A fitted model's guesses for possibly hypothetical materials:

| Crystal | Space group | Case | Functional | Remark | Result |
|---|---|---|---|---|---|
| NiZr3 | No. 123 | - | ML-r²SCAN | - | elastic constant C33 146 GPa |
| Fe(110) on Si2N2O(010) (sinoite structure) | - | - | ML-r²SCAN+rVV10 | this method failed a lab check | Young's contact angle 93 deg |
| interface of In0.3125Al0.625Ga0.0625P with In0.5625Al0.4375As0.0625P0.9375 on a (110) GaAs substrate | - | - | ML-HSE06 + SOC | - | predicted band gap E_g of the first layer 2.18 eV |
| Sc7Zn7Ni3Ru3Rh6 | No. 160 | - | ML-r²SCAN | - | interband contribution to ε_2 at 0.5 eV 92 |
| R-3m BaSiF6(11-20) on F-43m InP(111)B, fit 2 | - | - | ML-r²SCAN+rVV10 with HSE06 band edges | - | electron barrier from the substrate into the film 3.35 eV |
| CsCaSb | No. 129 | - | ML-r²SCAN+rVV10 | - | phonon free energy F_ph(50 K) 16.2 meV per atom |
| La3Co3Ga | No. 63 | - | ML-r²SCAN | - | logarithmic volume derivative of the magnetic moment 1.48 |
| Ge4IrGa12 | No. 229 | - | ML-r²SCAN | - | Pugh's ratio B/G 2.59 |
| Ba6MoSb2 | P-62m | - | ML-r²SCAN | - | T_D 146 K |
| LiNiNbO4 | No. 95 | - | ML-r²SCAN | - | electron Fröhlich parameter α_e 2.82 |
| CsAlTe2 | No. 15 | evaluated at temperature T = 300 K | ML-r²SCAN+rVV10 | - | phononic thermal diffusivity 0.76 mm²/s |
| TaBiO4 | Pnna | - | ML-r²SCAN | - | predicted E_g (direct) 3.73 eV |
| Co2Pd2Zn3 | No. 67 | - | ML-r²SCAN | - | unscreened free-electron (Drude) plasma energy 5.54 eV |
| CuPdSe4 | No. 12 | - | ML-r²SCAN | - | interband contribution to ε_2 at 1.25 eV 46.3 |
| Pd2Cu2Ge | P4/mbm | - | ML-r²SCAN | - | interband contribution to ε_2 at 1.5 eV 21.9 |
| Mo2FeRuCo4 | No. 166 | - | ML-r²SCAN | - | elastic constant C33 405 GPa |
| AgLiAl2S4 | No. 121 | - | ML-r²SCAN shifted to the HSE06 gap | - | n at 589 nm 2.23 |
| PdInS2 | P-6m2 | - | ML-r²SCAN | - | elastic constant C12 67 GPa |
| K4B3Si3O12Cl | P-43n | - | ML-r²SCAN | - | largest phonon frequency in the Brillouin zone 1282 cm-1 |
| BaAlZnPdAu | R-3m | - | ML-r²SCAN | - | shear-wave speed c_s 1.57 km/s |
| Li2CdSnTe4 | Pmn21 | - | ML-r²SCAN+rVV10 | - | mass-specific isochoric heat capacity at 298 K 0.247 J g⁻¹ K⁻¹ |
| MgYZrN3 | No. 12 | neutral vacancy on the N sublattice (VN) | ML-r²SCAN | - | vacancy-induced change in total magnetic moment -0.007 μ_B |
| ordered Mg0.25Zn0.75Te | No. 115 | - | ML-r²SCAN+rVV10 shifted to the HSE06 gap | - | ordinary refractive index at 589 nm 2.83 |
| CaBi4Sb2Se2O16 | No. 1 | - | ML-HSE06 | - | optical polarizability 44.5 Å³ per formula unit |
| PS2 | No. 63 | - | ML-r²SCAN+rVV10 | - | elastic anisotropy (universal index) 6.5 |
| CsRb3KHg | P21/m | (001) surface | ML-r²SCAN | - | direction-averaged surface stress (tensile positive) 0.01 N/m |
| Y2O2F3 | Cc | - | ML-r²SCAN+U shifted to the HSE06 gap | - | ideal PCE at 0.5 μm absorber thickness (direct transitions only) 0.0 % |
| Au2AsSe | No. 8 | - | ML-r²SCAN | - | (ρλ)_max (worst transport axis) 122 ×10⁻¹⁶ Ω m² |
| Ra2CuTeO6 | I4/mmm | - | ML-r²SCAN and HSE06 | - | below-bandgap Fresnel reflectance 0.121 |
| Rb6CuSi2O8 | No. 15 | - | ML-r²SCAN | - | predicted slope of E_g versus the natural logarithm of volume -0.44 eV |
| TiNb2N3 | No. 71 | - | ML-r²SCAN | - | longitudinal sound velocity 8.61 km/s |
| Ti2Zn8Sb | No. 12 | - | ML-r²SCAN | - | predicted E_g^SOC 0.00 eV |